| formula | symmetry | case | method | remark | transition level above valence band (0/-1) [eV] |
|---|---|---|---|---|---|
| ferroelectric orthorhombic O₂Zr | - | titanium substituting for zirconium (Ti_Zr) | ML-HSE06 | further charges may be stable | 3.80 |
| BaCaP₂Zn | P2₁/c | lithium substituting for calcium (Li_Ca) | ML-r2SCAN with HSE06 band edges | further charges may be stable | 0.02 |